Machine-learning estimates

Bi(0001)/Ta3N5(110) (pseudobrookite type) stack by ML-r2SCAN+rVV10 (remark: this method failed a lab check) => work of separation 0.49 J/m2
NiAl(110) on SiO2(001) (α-cristobalite structure) by ML-r2SCAN+rVV10 (remark: this method failed a lab check) => work of separation 1.72 J/m2